Estimated by a model fitted to DFT

| compound | symmetry | system | functional | migration barrier [eV] |
|---|---|---|---|---|
| cadmium(II) telluride (CdTe) | - | Cu_i diffusion, charge state 0 | ML-estimated DFT (r2SCAN) | 0.39 |
| AlAs | F-43m | Co migration by the interstitial mechanism, zinc-blende, charge 0 | ML-DFT (r2SCAN) | 0.44 |
| β-gallium sesquioxide | - | Pd_i diffusion, charge state +2 | ML-DFT (r2SCAN) | 0.92 |
| zinc monoselenide (ZnSe) | - | Co_i diffusion, charge state +1 | ML-predicted DFT (r2SCAN) | 0.43 |
| bixbyite diindium trioxide | - | H_i diffusion, charge state +1 | ML-hybrid DFT (HSE06) | 0.79 |
| cuprite red copper oxide | - | Cr_i diffusion, charge state +2 | surrogate DFT (r2SCAN) | 0.78 |
| aluminium nitride (AlN) | - | C_i diffusion, charge state +4 | ML-estimated hybrid DFT (HSE06) | 1.88 |
| gallium mononitride (GaN) | - | W_i diffusion, charge state +4 | estimated hybrid DFT (HSE06) | 1.58 |
| ZnTe | F-43m | Ta migration by the interstitial mechanism, zinc-blende, charge +2 | estimated hybrid DFT (HSE06) | 1.68 |
| magnesium monoxide (MgO) | - | Mn_i diffusion, charge state +1 | ML-predicted DFT (r2SCAN) | 0.48 |
| hexagonal lanthanum sesquioxide | - | Sn_i diffusion, charge state +2 | surrogate DFT (r2SCAN) | 1.18 |
| gallium(III) antimonide (GaSb) | - | interstitial vanadium diffusion, charge state +1 | estimated DFT (r2SCAN) | 0.83 |
| corundum aluminum(III) oxide | - | W_i diffusion, charge state +6 | ML-predicted DFT (r2SCAN) | 4.94 |
| tetragonal zirconium(IV) oxide | - | S_i diffusion, charge state 0 | ML-hybrid DFT (HSE06) | 1.02 |
| InP | F-43m | He migration by the interstitial mechanism, zinc-blende, charge 0 | ML-predicted DFT (r2SCAN) | 0.8 |
| rhombohedral lanthanum aluminium oxide | - | Fe_i diffusion, charge state 0 | estimated DFT (r2SCAN) | 1.13 |
| orthorhombic disilicon dinitride oxide | - | Ta_i diffusion, charge state +1 | surrogate hybrid DFT (HSE06) | 0.9 |
| ordered zincblende In0.5Ga0.5As | - | Al_i diffusion, charge state +1 | ML-predicted hybrid DFT (HSE06) | 0.94 |
| polar orthorhombic hafnium(IV) oxide | - | Fe_i diffusion, charge state +3 | estimated hybrid DFT (HSE06) | 2.97 |
| wurtzite beryllium monoxide | - | vacancy-mediated carbon diffusion on the oxygen sublattice, charge state 0 | ML-estimated hybrid DFT (HSE06) | 3.29 |
| diamond-cubic carbon | - | Be_i diffusion, charge state +2 | surrogate DFT (r2SCAN) | 1.35 |
| 3C-carborundum | - | F_i diffusion, charge state +1 | ML-predicted hybrid DFT (HSE06) | 2.99 |
| YOF | R-3m | Be migration by the vacancy mechanism, rhombohedral, on Y's site, paired with a vacancy of Y, charge -4 | surrogate hybrid DFT (HSE06) | 2.38 |
| C54 titanium disilicide | - | vacancy-mediated tantalum diffusion on the silicon sublattice | ML-estimated DFT (r2SCAN) | 1.9 |